- amorphous As41Se53S6: ML-r2SCAN with HSE06's shift (remark: a learned potential made the glass; this method failed a lab check) estimated Tauc gap 1.57 eV
- As–Se–S glass (5 at.% As, 57 at.% Se and 38 at.% S): ML-r2SCAN with HSE06's shift (remark: a learned potential made the glass; this method failed a lab check) estimated Tauc gap 1.75 eV
- silicon phosphorus lithium oxide glass (P/(Si+P+Li) = 0.27, Li/(Si+P+Li) = 0.13): ML-r2SCAN with HSE06's shift (remark: a learned potential made the glass; this method failed a lab check) estimated Tauc gap 7.60 eV
- tungsten gallium niobium oxide glass (Ga/(W+Ga+Nb) = 0.18, Nb/(W+Ga+Nb) = 0.1): ML-r2SCAN with HSE06's shift (remark: a learned potential made the glass; this method failed a lab check) estimated Tauc gap 4.12 eV